All values below are estimates from a machine-learned model of what the named method would give, not calculations or measurements. Some random noise has been added.

Method: surrogate r2SCAN; property: segregation energy per atom (most stable interface position minus a position inside the semiconductor); structure: Y (hcp) on Si(110) with one Sn atom in place of a host Si atom at the interface (remark: an idealized interface); value: -0.5 eV.
In the surrogate HSE06 description of Sb on the Cu sublattice and Cr at a site normally held by Cu side by side in Cu2O (Pn-3m), the binding energy (energy released when two neutral defects form a neutral pair) is about 1.8 eV.
Using surrogate HSE06, we find that the binding energy (energy released when two neutral defects form a neutral pair) for a complex of one Li atom in place of a host Ge atom and the W interstitial at nearest-neighbour separation in SiGe, ordered as zinc blende (the real alloy is random) is 2.4 eV.
At the surrogate HSE06 level, the total binding energy (neutral cluster relative to all its separate neutral parts, positive if bound) for a vacant site bordered by two Sb and two In in substitutional positions in Si is 6.5 eV.
The value we adopt for the surrogate HSE06 cluster binding energy (isolated neutral vacancy and dopants minus the neutral cluster) of a monovacancy with two N and two Be substituted in its first shell in Si is about 7.7 eV.
In the surrogate HSE06 description of a single Mn interstitial in the first coordination shell of an interstitial S atom in Ge (Fd-3m), the association energy (energy released on pairing, with all species neutral) is about 1.60 eV.
System: an interstitial Mo atom at the buried interface of amorphous Hf2La2O7-covered Si(001) (remark: an idealized interface; a learned potential made the glass); functional: surrogate r2SCAN; dopant segregation energy (best interface site relative to the semiconductor interior, negative if the interface is preferred): about 0.7 eV.
Using surrogate r2SCAN, we find that the relaxed adhesion energy (work per area to split the interface, minimized over which surface keeps the impurity) for the Pt(001)/SiO2(101) (α-cristobalite structure) stack with 4.9 atoms of C per square nanometre between the layers (remark: not checked against measurements) is about 0.0 J/m².
Q: What is the surrogate r2SCAN dopant segregation energy (positive if the dopant prefers the semiconductor interior to every interface site) for a substitutional Se atom sitting between the Hf5Ge3 film and the Si(110) surface (remark: an idealized interface)? A: -2.7 eV.
The surrogate HSE06 prediction for the pairing energy (isolated neutral defects minus neutral pair, positive if bound) of a vacancy left by a missing P atom in the first coordination shell of Li occupying one In site in zinc-blende InP is 2.2 eV.
In the surrogate r2SCAN description of scheelite-type BaWO4(001) coated with Tl(0001), with 1 ML of Cl at the boundary (remark: not checked against measurements), the relaxed work of separation is 0.0 J/m2.
For a monovacancy with three Al substituted in its first shell in silicon with interstitial Zn attached, the neutral-interstitial binding energy expected from surrogate HSE06 is 2.85 eV.
Evaluating the work of separation for the Au(001)/GeO2(100) (rutile structure) interface with a sheet density of 1.2e15 B atoms per cm² (remark: not checked against measurements) with surrogate r2SCAN gives 0.9 J/m2.
Surrogate r2SCAN | the Mg(0001)/anti-rutile-type Ti2N(111) junction incorporating H at a dose of 6.2e14 cm^-2 (remark: not checked against measurements) | work of separation after relaxation | 1.15 J/m2
The surrogate HSE06 number for the binding energy of the added interstitial of silicon containing an extra N atom between lattice sites attached to a cluster of four Ge substituted next to a vacancy (remark: all defects neutral) is 3.15 eV.
The surrogate HSE06 functional places the binding energy (neutral pair relative to its separate neutral parts, positive if bound) for one Ni atom in an interstitial position adjacent to an interstitial Zn atom in SiGe at about 0.83 eV.
Next is the Pb(001)/YF3(001) (β-YF3 structure) interface after the addition of Ti at 5.4 atoms per nm² (remark: this method failed a lab check: a work of adhesion's change between two substrates), where surrogate r2SCAN+rVV10 puts the relaxed film-substrate work of separation at 0.6 J/m2.
